Surrogate-model predictions

At the estimated r2SCAN+rVV10 level, cubic Pt(111) on rhombohedral NaNO3(10-11) (remark: this method failed a lab check: work of separation) shows an interfacial work of separation of 0.5 J m⁻². According to estimated r2SCAN+rVV10, rhombohedral Y2C(0001) on orthorhombic RuAl2(101) (remark: this method failed a lab check: work of separation) has an interfacial work of separation of 2.8 J m⁻². At the estimated r2SCAN+rVV10 level, hexagonal Zn(0001) on cubic YPd3(111) shows an interfacial work of separation of 2.4 J m⁻². At the estimated r2SCAN+rVV10 level, hexagonal Sc5Ge3(0001) on trigonal Er2O2Se(0001) (remark: this method failed a lab check: work of separation) shows an interfacial work of separation of 2 J m⁻². According to estimated r2SCAN+rVV10, orthorhombic ZrO2(100) on tetragonal ThSiO4(110) has an interfacial work of separation of 1.8 J m⁻². At the estimated r2SCAN+rVV10 level, cubic ErSb(100) on hexagonal Zr2InN(0001) shows an interfacial work of separation of 2.4 J m⁻². According to estimated r2SCAN+rVV10, cubic Y2C3(110) on cubic Rb2O(110) (remark: this method failed a lab check: work of separation) has an interfacial work of separation of 1.4 J m⁻². According to estimated r2SCAN+rVV10, cubic LaMg3(111) on cubic K(110) has an interfacial work of separation of 0.6 J m⁻². According to estimated r2SCAN+rVV10, I41/a SrWO4(101) on I41/a CaWO4(101) has an interfacial work of separation of 1.4 J m⁻². At the estimated r2SCAN+rVV10 level, cubic SrTl(100) on monoclinic Cu2SiS3(010) (remark: this method failed a lab check: work of separation) shows an interfacial work of separation of 1.8 J m⁻². According to estimated r2SCAN+rVV10, Zn(0001) on TiB(210) (FeB structure) (remark: this method has passed no lab check, and failed one on pairs that react) has an interfacial work of separation of 2.6 J m⁻². At the estimated r2SCAN+rVV10 level, cubic Pd(110) on cubic Si(100) (remark: this method failed a lab check: work of separation) shows an interfacial work of separation of 5.3 J m⁻². At the estimated r2SCAN+rVV10 level, orthorhombic HfSi(110) on cubic HfPdSn(110) (remark: this method failed a lab check: work of separation) shows an interfacial work of separation of 2.7 J m⁻². According to estimated r2SCAN+rVV10, orthorhombic BiInO3(110) on rhombohedral KTbS2(10-14) has an interfacial work of separation of 0.8 J m⁻². At the estimated r2SCAN+rVV10 level, cubic PbSe(110) on tetragonal Sr4P2O(110) shows an interfacial work of separation of 0.8 J m⁻². At the estimated r2SCAN+rVV10 level, Pm-3m MgPd(110) on P63/mmc Ti2AlN(0001) shows an interfacial work of separation of 3.7 J m⁻². At the estimated r2SCAN+rVV10 level, rhombohedral Ge4As2Te7(0001) on hexagonal CdS(0001)B shows an interfacial work of separation of 0.4 J m⁻². According to estimated r2SCAN+rVV10, Im-3m Ta(110) on Fm-3m GeTe(111) (remark: this method failed a lab check: work of separation) has an interfacial work of separation of 3 J m⁻². At the estimated r2SCAN+rVV10 level, tetragonal MoO2(001) on tetragonal Ta2Ni(101) shows an interfacial work of separation of 4 J m⁻². According to estimated r2SCAN+rVV10, tetragonal TiGa3(101) on orthorhombic Fe3Al2Si4(001) has an interfacial work of separation of 3.2 J m⁻². At the estimated r2SCAN+rVV10 level, hexagonal Hf3Al3C5(0001) on tetragonal CuAl2(101) shows an interfacial work of separation of 2.3 J m⁻². At the estimated r2SCAN+rVV10 level, tetragonal CoPt(001) on tetragonal Hf2Si(101) shows an interfacial work of separation of 4.6 J m⁻². According to estimated r2SCAN+rVV10, cubic LaS(100) on cubic Co2MnGe(110) has an interfacial work of separation of 2 J m⁻². At the estimated r2SCAN+rVV10 level, Zr(0001) on TiSi2(111) (C49 structure) (remark: this method has passed no lab check, and failed one on pairs that react) shows an interfacial work of separation of 3.9 J m⁻².